the β-(Al<sub>0.75</sub>In<sub>0.25</sub>)<sub>2</sub>O<sub>3</sub>/β-AlIn<sub>0.25</sub>Ga<sub>0.75</sub>O<sub>3</sub> interface, strained to β-Ga<sub>2</sub>O<sub>3</sub> (−201) was studied in an ML model of a dielectric-dependent hybrid with spin–orbit coupling (remark: this method failed a lab check), where its valence band offset of β-Al<sub>1.5</sub>In<sub>0.5</sub>O<sub>3</sub> with respect to β-AlIn<sub>0.25</sub>Ga<sub>0.75</sub>O<sub>3</sub> equals 0.01 eV. BaNi<sub>3</sub>Si<sub>2</sub> (P6<sub>3</sub>/mmc) was studied in ML-HSE06, where its estimated band gap E<sub>g</sub> equals 0.00 eV. The (210) surface of CoSiV (Pnma) was studied in an ML model of the study of adsorption in HSE06+D4 (starting from r2SCAN+rVV10's structures), where its S* adsorption energy ΔE<sub>ads</sub> (hybrid DFT, HSE06+D4) equals -2.37 eV. CdZnGeS4 (Pba2) was studied in ML-r2SCAN, where its compression modulus equals 42.0 GPa. a Mo<sub>3</sub>Ga contact to GaP (001) was studied in ML-r2SCAN with HSE06 band edges (remark: this method failed a lab check), where its n-type Schottky barrier height equals 1.15 eV. CdGa<sub>2</sub>S<sub>2</sub>Se<sub>2</sub> (C2) was studied in ML-r2SCAN, where its compression modulus equals 40.2 GPa. Within ML-PBEsol+U, Ca<sub>2</sub>CoO<sub>6</sub>Po (P2<sub>1</sub>/c) is found to have a static k value of 20.1. Within ML-r2SCAN with hybrid band edges, a-Ta<sub>0.9</sub>Ge<sub>0.1</sub>O<sub>2.45</sub>/InSb (remark: a learned potential made the glass; this method failed a lab check) is found to have an electron barrier height of 2.38 eV. Within an ML model of a dielectric-dependent hybrid with spin–orbit coupling, the β-AlGaO<sub>3</sub>/β-Al<sub>1.5</sub>In<sub>0.25</sub>Ga<sub>0.25</sub>S<sub>3</sub> interface, strained to β-Al<sub>0.75</sub>Ga<sub>1.25</sub>O<sub>3</sub> (−201) (remark: this method failed a lab check) is found to have a valence band offset of β-AlGaO<sub>3</sub> with respect to β-Al<sub>1.5</sub>In<sub>0.25</sub>Ga<sub>0.25</sub>S<sub>3</sub> of -0.05 eV. HfCa2C2 (R-3m) was studied in ML-r2SCAN, where its estimated band gap E<sub>g</sub> equals 0.00 eV. Within ML-r2SCAN+rVV10, Sr<sub>2</sub>Te (Cmcm) is found to have an estimated band gap E<sub>g</sub> of 0.00 eV. Within ML-r2SCAN with HSE06 band edges, Al vacancy in SrNdAlO4 (P212121) (remark: further charges may be stable; 4f levels left out) is found to have an acceptor ionization energy (0/-) of 1.75 eV. Within ML-r2SCAN, the (001) surface of O<sub>3</sub>ScTa (C2/c) is found to have an E<sub>vac</sub> − E<sub>VBM</sub> of 3.73 eV. the Sn (100)–rutile-structured GeO<sub>2</sub> (110) interface was studied in ML-r2SCAN+rVV10 (remark: this method failed a lab check), where its W<sub>sep</sub> equals 0.95 J m-2. Within ML-HSE06 with spin–orbit coupling, the In<sub>0.375</sub>Al<sub>0.25</sub>Ga<sub>0.375</sub>As/In<sub>0.875</sub>Ga<sub>0.125</sub>As<sub>0.125</sub>P<sub>0.875</sub> interface, strained to InP (001) (remark: this method failed a lab check) is found to have a conduction band offset of In<sub>0.875</sub>Ga<sub>0.125</sub>As<sub>0.125</sub>P<sub>0.875</sub> with respect to In<sub>0.375</sub>Al<sub>0.25</sub>Ga<sub>0.375</sub>As of -0.02 eV. Within ML-r2SCAN+rVV10 with HSE06 band edges, Pnma Ru4Si3(001) on Cmc21 Bi2GeO5(110) (remark: this method failed a lab check) is found to have an n-type Schottky barrier height of 0.63 eV. Within ML-LDA, MgTiMn3CoGe3 (P4mm) is found to have an E<sub>f</sub> of -0.26 eV per atom. Ba<sub>4</sub>As<sub>2</sub>O (110) on a RbN<sub>3</sub> (100) substrate was studied in ML-r2SCAN+rVV10 (remark: this method failed a lab check), where its W<sub>sep</sub> equals 0.37 J m-2. Ho3CuSrS7 (#173) (for T = 300 K) was studied in ML-r2SCAN, where its lattice contribution to thermal conductivity in the isotopically pure limit equals 1.34 W/(m·K). the VSe<sub>2</sub>–ZrS<sub>3</sub> monolayer interface was studied in ML-r2SCAN+rVV10 with HSE06 band edges (remark: this method failed a lab check), where its n-type Schottky barrier height equals 0.55 eV. the GaAsSb (Sb fraction 0.3125)/InAlP (In fraction 0.875) interface, strained to In<sub>0.125</sub>Ga<sub>0.875</sub>As (001) was studied in ML-HSE06 with spin–orbit coupling (remark: this method failed a lab check), where its conduction band offset of In<sub>0.875</sub>Al<sub>0.125</sub>P with respect to GaAs<sub>0.6875</sub>Sb<sub>0.3125</sub> equals 0.00 eV. beryllium chromite (Fd-3m) was studied in ML-r2SCAN+U and HSE06, where its high-frequency dielectric constant ε<sub>∞</sub> equals 4.33. In<sub>5</sub>Ti<sub>2</sub>Zr<sub>5</sub> (C2/m) was studied in ML-r2SCAN, where its compression modulus equals 98 GPa. F<sub>Te</sub> in Cu<sub>2</sub>Ga<sub>2</sub>STe<sub>3</sub> (C2) (under the most favorable growth conditions for the defect) was studied in ML-r2SCAN+rVV10 with HSE06 band edges (remark: further charges may be stable), where its formation energy (E<sub>F</sub> = E<sub>g</sub>/2) equals 1.95 eV.